Machine-learning estimates, not calculations

Task: estimate the ML-r2SCAN+rVV10 result for RbO(013) [Immm] on a BaTiF$_{6}$(11$\bar{2}$0) [R$\bar{3}$m] substrate.
Answer: work of separation 0.3 J/m2

Q: What does ML-r2SCAN+rVV10 give for Fm-3m TiN(100) on I4/mcm V5Si3(101)?
A: The work of separation is 2.3 J/m2.

Task: estimate the ML-r2SCAN+rVV10 result for CdS(11$\bar{2}$0) [P6$_{3}$mc] on a CuI(10$\bar{1}$0) [P6$_{3}$mc] substrate.
Answer: work of separation 0.3 J/m2

Q: What does ML-r2SCAN+rVV10 give for Li(100) [Im$\bar{3}$m] on an InNbO$_{4}$(010) [P2/c] substrate (remark: this method failed a lab check: work of separation)?
A: The work of separation is 2.4 J/m2.

Q: What does ML-r2SCAN+rVV10 give for Pm-3m HoMg(100) on Fm-3m HfB12(110)?
A: The work of separation is 4.3 J/m2.

Task: estimate the ML-r2SCAN+rVV10 result for Si(110) [Fd$\bar{3}$m] on a CaSb$_{2}$O$_{6}$(10$\bar{1}$2) [P$\bar{3}$1m] substrate.
Answer: work of separation 1.8 J/m2

Task: estimate the ML-r2SCAN+rVV10 result for P21/m TaSe3(10-2) on R-3m RbHoS2(0001) (remark: this method failed a lab check: work of separation).
Answer: work of separation 0.3 J/m2

Q: What does ML-r2SCAN+rVV10 give for R-3m PtCoO2(0001) on P63/mmc Er(10-10)?
A: The work of separation is 6.3 J/m2.

Q: What does ML-r2SCAN+rVV10 give for MnGa(001) [P4/mmm] on a GaSb(111)A [F$\bar{4}$3m] substrate (remark: this method failed a lab check: work of separation)?
A: The work of separation is 2.3 J/m2.

Task: estimate the ML-r2SCAN+rVV10 result for TaN(100) [Fm$\bar{3}$m] on an YAg(100) [Pm$\bar{3}$m] substrate.
Answer: work of separation 3 J/m2

Q: What does ML-r2SCAN+rVV10 give for HfTe$_{2}$(0001) [P$\bar{3}$m1] on an Ag$_{2}$SeO$_{4}$(001) [Fddd] substrate (remark: this method failed a lab check: work of separation)?
A: The work of separation is 0.4 J/m2.

Q: What does ML-r2SCAN+rVV10 give for Im-3m Cr(100) on R3m GeTe(11-20) (remark: this method failed a lab check: work of separation)?
A: The work of separation is 2.1 J/m2.